Rough figures, taken from calculations and perturbed at random

Ba substituting for Hf and substitutional Ti on the Hf site on neighbouring sites in monoclinic HfO2 was studied in approximate HSE06 (remark: the host may rearrange around Ba_Hf–Ti_Hf(0); the host may rearrange around Ba_Hf(0)), where its binding energy (positive if they attract) (between neutral defects) equals 1.57 eV.
Within approximate HSE06, the F-on-O substitution directly beside the V_O defect in theta-Al2O3 in C2/m (remark: at or just beyond a band edge in HSE06) is found to have a (-1/-2) level measured from the valence band maximum of 7.14 eV.
Ge on Ga's site next to Zn on Ga's site in alpha-GaN was studied in approximate HSE06, where its Fermi-level-dependent binding energy at the valence band's top equals 0.12 eV.
The Ge_Al-Zr_Al pair in w-AlN was studied in approximate HSE06, where its binding energy associated with Ge_Al(+1) + Zr_Al(+1) → Ge_Al–Zr_Al(+2) equals -0.43 eV.
Interstitial H atoms in charge state -1 in SiO2 (α-quartz) was studied in approximate r2SCAN, where its migration barrier (along [0 0 1]) equals 0.44 eV.
Within approximate HSE06, a vacancy of N next to interstitial H in beta-Si3N4 in P63/m (remark: the host may rearrange around v_N–H_i(0)) is found to have a ε(0/-2) above the valence band maximum of 3.93 eV.
Within approximate HSE06, the Si vacancy adjacent to Ti at a site normally held by Si in 4H-SiC (remark: Ti_Si–v_Si(-4) may not be converged; Ti_Si–v_Si can rearrange into a lower defect) is found to have a -3/-4 charge-state transition energy above the VBM of 3.29 eV.
Within approximate HSE06, Bi on Si's site next to a vacancy of Si in silicon (remark: the host may rearrange around v_Si(-2)) is found to have an equilibrium binding energy at the conduction band's bottom of 1.91 eV.
Li on Zn's site next to Li on Zn's site in zincite (ZnO) was studied in approximate HSE06 (remark: a level of Li_Zn(0) may be missing; Li_Zn probably holds its hole too weakly here), where its neutral complex dissociation energy equals 0.17 eV.
Within approximate HSE06, the nearest-neighbour pair of one B atom in place of a host Ge atom and a single F interstitial in SiGe, ordered as zinc blende (the real alloy is random) (remark: B_Ge–F_i can rearrange into a lower defect; F_i can rearrange into a lower defect) is found to have a binding energy (positive if they attract) (B_Ge(-1) + F_i(-1) → B_Ge–F_i(-2)) of -0.21 eV.
Within approximate HSE06, migration of interstitial Ag in C in Fd-3m (diamond-cubic, charge 0, unpaired electrons: 3) (remark: If the spin changes on the way, to 1 unpaired electrons, the barrier in r2SCAN could be as low as 4.51 eV; If the spin changes on the way, to 1 unpaired electrons, the barrier in HSE06 could be as low as 4.36 eV) is found to have a migration enthalpy (in all three dimensions) of 6.03 eV.
B substituting for Mg paired with N substituting for O in rock-salt MgO was studied in approximate HSE06, where its binding energy (positive if they attract) (between neutral defects) equals 5.27 eV.